Machine-learning estimates, not calculations

At the surrogate r2SCAN+rVV10 level, the Sr(001)–LaInO3(100) interface (remark: this method failed a lab check: a work of adhesion's change between two substrates) shows a work of separation of 1.84 J/m².
At the surrogate r2SCAN+rVV10 level, BaO2(001) deposited on Ba2CaWO6(110) shows a work of separation of 0.63 J/m².
According to surrogate r2SCAN+rVV10, I4/mcm Pt3Ge(101) on P63/mmc Re(10-11) has a work of separation of 5.13 J/m².
At the surrogate r2SCAN+rVV10 level, SrCO3(101) deposited on HfS3(001) shows a work of separation of 0.28 J/m².
At the surrogate r2SCAN+rVV10 level, Ag(100) deposited on ZrSiS(001) shows a work of separation of 0.95 J/m².
According to surrogate r2SCAN+rVV10, Hf3AlN(001) deposited on Ge(110) (remark: this method failed a lab check: work of separation) has a work of separation of 2.7 J/m².
According to surrogate r2SCAN+rVV10, the Ir(001)–polar orthorhombic hafnia-structured ZrO2(110) interface (remark: this method failed a lab check: a work of adhesion's change between two substrates) has a work of separation of 1.82 J/m².
According to surrogate r2SCAN+rVV10, IrO2(100) deposited on LiZnP(110) (remark: this method failed a lab check: work of separation) has a work of separation of 2.05 J/m².